compound  symmetry  functional  birefringence at a wavelength of 589 nm
BiSrO2F  P42/mmc  ML-r²SCAN shifted to the HSE06 gap+SOC  0.32
NaCa2NpO6  P2_12_12  ML-r²SCAN shifted to the HSE06 gap+SOC  0.032
KTl2AlF6  R-3m  ML-r²SCAN shifted to the HSE06 gap  0.0072
BiInS3  Ama2  ML-r²SCAN shifted to the HSE06 gap+SOC  0.32
Ag6TaVS8  P-4m2  ML-r²SCAN+rVV10 shifted to the HSE06 gap  0.0222
Si4H6F4Li2N2O11S4  P-1  ML-r²SCAN+rVV10 shifted to the HSE06 gap  0.110
Ba3LaPtRhO9  C2/m  ML-r²SCAN shifted to the HSE06 gap  0.71
Zn2As2O5  P2_1/c  ML-r²SCAN shifted to the HSE06 gap  0.085
MgGaCoO4  P-1  ML-r²SCAN shifted to the HSE06 gap  0.108
Cs6Nb4As4S11  C2/c  ML-r²SCAN+rVV10 shifted to the HSE06 gap  0.30
C3TaO8  P1  ML-r²SCAN+U shifted to the HSE06 gap  0.179
K2TlS9  P3121  ML-r²SCAN+rVV10 shifted to the HSE06 gap  0.42
C12H14Br2N2O2  C2/c  ML-r²SCAN+rVV10 shifted to the HSE06 gap  0.29
C12H19GaO3  P-1  ML-r²SCAN+rVV10 shifted to the HSE06 gap  0.168
KRbCrFeTe2S2  C2/c  ML-r²SCAN+rVV10 shifted to the HSE06 gap  1.03
SrCdCoF7  Pnma  ML-r²SCAN+U shifted to the HSE06 gap  0.042
K10Li2La3BO12  P2_1/c  ML-r²SCAN shifted to the HSE06 gap  0.0171
Mg17Cu3Sb12P  P-4m2  ML-r²SCAN shifted to the HSE06 gap  0.172
Y5Si3N9  Cmce  ML-r²SCAN shifted to the HSE06 gap  0.050
YZrO2N  Ibca  ML-r²SCAN shifted to the HSE06 gap  0.149
C6H16Cl2As2Ta  Cc  ML-r²SCAN+rVV10 shifted to the HSE06 gap  0.100
Sc2NpN4  Pbam  ML-r²SCAN shifted to the HSE06 gap  0.159
Na3PdH5  P4/mbm  ML-r²SCAN shifted to the HSE06 gap+SOC  0.058
RbTl2SnF8  P2/m  ML-r²SCAN shifted to the HSE06 gap  0.227
Li2TaFeNi2O8  P-1  ML-r²SCAN shifted to the HSE06 gap  0.65
platinum(II) sulfate  P4_2/m  ML-r²SCAN shifted to the HSE06 gap  0.110
KPb2BiCl8  P2/m  ML-r²SCAN+rVV10 shifted to the HSE06 gap  0.056
Ba5As2Se6  C2/m  ML-r²SCAN+rVV10 shifted to the HSE06 gap  0.59
SrCaLa4O8  R3m  ML-r²SCAN shifted to the HSE06 gap  0.0216
Zr(HSbO3)2  P-3m1  ML-r²SCAN+rVV10 shifted to the HSE06 gap  0.111
Rb2MnCl5  I4mm  ML-r²SCAN+U+rVV10 shifted to the HSE06 gap  0.37
Co2HgBr6  C2/c  ML-r²SCAN+U+rVV10 shifted to the HSE06 gap  0.097